formula & symmetry & case & functional & remark & result \\
\hline
monoclinic In2S3 (indium(III) sulfide) & Cc & substitutional P impurity at the S site & ML-r²SCAN with HSE06 band edges & further charges may be stable & acceptor ionization energy (0/−) 0.80 eV \\
Na2PaO2(PO4) & C2/c & (110) surface, from the bulk band edges & ML-HSE06 hybrid DFT & - & ionization energy 7.46 eV \\
monoclinic GeS2 (germanium disulfide) & P2_1/c & substitutional Mn impurity at the Ge site, Δμ at the growth limit of lowest defect ΔHf & ML-r²SCAN+rVV10 with HSE06 band edges & further charges may be stable & defect formation energy at mid-gap 1.25 eV \\
monoclinic RbPt2IrSe6 & C2/m & - & ML-r²SCAN+rVV10 & without LO-TO splitting & ω_max(Γ) 241 1/cm \\
AgW4N6 & Pmmm & - & ML-r2SCAN meta-GGA & - & electrical resistivity at 300 K 55 micro-ohm cm \\
HfO2–crystalline TaAlC2 interface & - & - & ML-r2SCAN meta-GGA & a learned potential made the glass; this method failed a lab check & effective workfunction Φ_eff 4.41 eV \\
bilayer SiP & - & - & ML-r²SCAN+rVV10 & this method failed a lab check & separation work 0.255 J/m^2 \\
Ba3Ca on amorphous ZrO2 & - & - & ML-r2SCAN meta-GGA & a learned potential made the glass & unrelaxed work of adhesion 3.04 J/m^2 \\